Surrogate-model predictions

| compound | method | remark | W_sep [J/m^2] |
|---|---|---|---|
| P63mc MgTe(10-10) on a Pnma BaSi2O5(100) substrate | surrogate r2SCAN+rVV10 | - | 0.78 |
| P-6m2 NbN(10-10) on P63/mmc Ti(0001) | surrogate r2SCAN+rVV10 | - | 4.9 |
| Pbcn Mo2C(010) on C2/m Ni3Sn4(20-1) | surrogate r2SCAN+rVV10 | - | 3.29 |
| P63/mcm Y5Ge3(0001) on P63/mmc Co(10-10) | surrogate r2SCAN+rVV10 | - | 2.94 |
| Fm-3m TbN(100) on a Pn-3m Ag2O(110) substrate | surrogate r2SCAN+rVV10 | - | 2.21 |
| Fd-3m HfW2(100) on a P63/mmc Ta2GaC(0001) substrate | surrogate r2SCAN+rVV10 | - | 5.08 |
| Pm-3m YMg(100) on Fd-3m LaPt2(110) | surrogate r2SCAN+rVV10 | - | 3.48 |
| Pnnm FeP2(010) on Pmn21 Cu2CdSiS4(010) | surrogate r2SCAN+rVV10 | - | 0.76 |
| P63/mmc MoSe2(0001) on an I41/amd BaCu2O2(100) substrate | surrogate r2SCAN+rVV10 | - | 0.57 |
| Pm-3m FeNi3(110) on a Pca21 ZrO2(100) substrate | surrogate r2SCAN+rVV10 | this method failed a lab check: work of separation | 1.88 |
| Pm-3m TbZn(100) on a Cmcm MgTi2O5(110) substrate | surrogate r2SCAN+rVV10 | this method failed a lab check: work of separation | 2.58 |
| P6/mmm ScB2(0001) on a Fm-3m LaH2(111) substrate | surrogate r2SCAN+rVV10 | - | 3.55 |